ML estimates for materials that may not exist:

Crystal; Space group; Case; Method; Remark; Formation energy with Fermi level in mid gap [eV]
HgAg₂SiS₄; Pmn2₁, No. 31; Na at the Hg position, at the allowed chemical potentials that minimize its formation energy; ML-r2SCAN with HSE06 band edges; further charges may be stable; 0.09
Bi₂O₅Te; Aem2, No. 39; As at the O position, at the allowed chemical potentials that minimize its formation energy; ML-r2SCAN+rVV10 with HSE06 band edges; further charges may be stable; 3.32